{"compound": "Ce8MgNi7O24", "space_group": "Aea2", "method": "ML-DFT-r2SCAN", "electronic permittivity": 7.1}
{"compound": "Bi3O16Sb4Y", "space_group": "P-4", "method": "ML-DFT-r2SCAN", "electronic permittivity by r2SCAN": 4.8}
{"compound": "Fr2MnO4Te", "space_group": "Pmn21", "method": "ML-DFT-HSE06", "electronic permittivity": 3.2}
{"compound": "AgIn3P2Se2", "space_group": "P-4m2", "method": "ML-r2SCAN and r2SCAN+rVV10", "electronic permittivity": 9}